Machine-learning estimates, not calculations

Task: estimate the ML-estimated r²SCAN+rVV10 result for Al(001) on top of In2O3(11−20) (corundum type) (remark: this method failed a lab check: a work of adhesion's change between two substrates).
Answer: work of separation (WoS) 2.5 J/m²

Task: estimate the ML-estimated r²SCAN+rVV10 result for Mn5Ge3(10-10) covered by TiAl3(101).
Answer: work of interfacial separation 2.9 J/m²

Task: estimate the ML-estimated r²SCAN+rVV10 result for P63/mmc Ti2AlN(0001) on Im-3m Li(110).
Answer: work of interfacial separation 2.2 J/m²

Task: estimate the ML-estimated r²SCAN+rVV10 result for LaGaO3(001) covered by Zr5Si3(10-10) (remark: this method failed a lab check: work of separation).
Answer: work of interfacial separation 3 J/m²

Q: What does ML-estimated r²SCAN+rVV10 give for Fm-3m TaN(100) on Pmn21 AgCu2PS4(010) (remark: this method failed a lab check: work of separation)?
A: The work of interfacial separation is 1.1 J/m².

Task: estimate the ML-estimated r²SCAN+rVV10 result for CoGa3(111) covered by Sr(10-11).
Answer: work of interfacial separation 1.9 J/m²

Q: What does ML-estimated r²SCAN+rVV10 give for Li2PdO2(011) covered by V6Si5(010) (remark: this method failed a lab check: work of separation)?
A: The work of interfacial separation is 1.4 J/m².

Q: What does ML-estimated r²SCAN+rVV10 give for ZnGa2Te4(100) covered by LiBr(100)?
A: The work of interfacial separation is 0.2 J/m².

Task: estimate the ML-estimated r²SCAN+rVV10 result for I4/mcm Cr5B3(101) on Fm-3m Co2MnGa(110).
Answer: work of interfacial separation 4.9 J/m²

Task: estimate the ML-estimated r²SCAN+rVV10 result for SnO2(100) covered by Zr5Si3(10-10) (remark: this method failed a lab check: work of separation).
Answer: work of interfacial separation 5.1 J/m²

Q: What does ML-estimated r²SCAN+rVV10 give for Pm-3m TiRu(110) on P42/mnm V8N(100)?
A: The work of interfacial separation is 6 J/m².

Task: estimate the ML-estimated r²SCAN+rVV10 result for Cmcm ZrSi2(001) on P4/mmm TiAl(110).
Answer: work of interfacial separation 2.8 J/m²

Q: What does ML-estimated r²SCAN+rVV10 give for C2/m Nb2Se(001) on Pm-3m RuAl(100)?
A: The work of interfacial separation is 3.2 J/m².

Task: estimate the ML-estimated r²SCAN+rVV10 result for YScO3(100) covered by La2Hf2O7(110).
Answer: work of interfacial separation 1.2 J/m²

Q: What does ML-estimated r²SCAN+rVV10 give for ScGe(111) covered by YSb(100)?
A: The work of interfacial separation is 1.3 J/m².

Task: estimate the ML-estimated r²SCAN+rVV10 result for 4H SiC(0001)B covered by AlN(0001)B.
Answer: work of interfacial separation 3.5 J/m²